Predictions of a model fitted to DFT for real and hypothetical materials

* amorphous Zr-Al (19 at.% Al, balance Zr): ML-DFT (r2SCAN) (remark: a learned potential made the glass) E$_{form}$ -0.08 eV per atom
* amorphous Co-Y (6 at.% Y, balance Co): ML-DFT (r2SCAN) (remark: a learned potential made the glass) E$_{form}$ 0.06 eV per atom
* amorphous Sb25Sr16Se59: ML-r²SCAN+rVV10 (remark: a learned potential made the glass) E$_{form}$ -0.60 eV per atom
* amorphous Ge-Ag-Se-S (27 at.% Ag, 21 at.% Se and 16 at.% S, balance Ge): ML-r²SCAN+rVV10 (remark: a learned potential made the glass) E$_{form}$ -0.07 eV per atom